a-GaGeTeSe (atomic ratio Ga:Ge:Te:Se = 8:24:32:36) by ML-r2SCAN (remark: a learned potential made the glass) → static dielectric constant 16.4
a-Zn–Ta–In–O (23.3 at.% Zn, 11.2 at.% Ta, 5.6 at.% In and 59.8 at.% O) by ML-r2SCAN (remark: a learned potential made the glass) → static dielectric constant 16.4
a-Si–Ge–Al–O (29.9 at.% Si, 2.3 at.% Ge, 1.3 at.% Al and 66.4 at.% O) by ML-r2SCAN (remark: a learned potential made the glass) → static dielectric constant 3.94
a-Ta–La–Ge–O (20.8 at.% Ta, 7.5 at.% La, 2.8 at.% Ge and 68.9 at.% O) by ML-r2SCAN (remark: a learned potential made the glass) → static dielectric constant 18.5
amorphous As25Ge12Se63 by ML-r2SCAN (remark: a learned potential made the glass) → static dielectric constant 9.4
amorphous Si49N22H19C10 at 2.229 g/cm³ by ML-r2SCAN (remark: a learned potential made the glass) → static dielectric constant 9.9
a-In–Si–Zn–O (20.8 at.% In, 11 at.% Si, 7.5 at.% Zn and 60.7 at.% O) by ML-r2SCAN (remark: a learned potential made the glass) → static dielectric constant 11.8
amorphous As18Sn19Te45Se18 by ML-r2SCAN (remark: a learned potential made the glass) → static dielectric constant 31.1
amorphous Si61La26B10Zr3 oxide by ML-r2SCAN (remark: a learned potential made the glass) → static dielectric constant 8.9
a-Si–Mg–O–N (32.1 at.% Si, 3.6 at.% Mg, 57.2 at.% O and 7.1 at.% N) by ML-r2SCAN (remark: a learned potential made the glass) → static dielectric constant 4.83
a-SiTeS (atomic ratio Si:Te:S = 21:53:26) by ML-r2SCAN (remark: a learned potential made the glass) → static dielectric constant 11.8
a-Ca–Nb–O (33.5 at.% Ca, 9.4 at.% Nb and 57.1 at.% O) by ML-r2SCAN (remark: a learned potential made the glass) → static dielectric constant 15.6
a-Hf–Al–Lu–O–N (27.2 at.% Hf, 5.7 at.% Al, 2.5 at.% Lu, 60.8 at.% O and 3.9 at.% N) by ML-r2SCAN (remark: a learned potential made the glass) → static dielectric constant 18.0
a-Zn–Te–Ge–O (28.2 at.% Zn, 10.3 at.% Te, 4.3 at.% Ge and 57.3 at.% O) by ML-r2SCAN (remark: a learned potential made the glass) → static dielectric constant 13.8
a-Zr–Ti–Hf–O (12 at.% Zr, 11.7 at.% Ti, 9.7 at.% Hf and 66.7 at.% O) by ML-r2SCAN (remark: a learned potential made the glass) → static dielectric constant 23.7
amorphous As50Te39Ge11 by ML-r2SCAN (remark: a learned potential made the glass) → static dielectric constant 20.4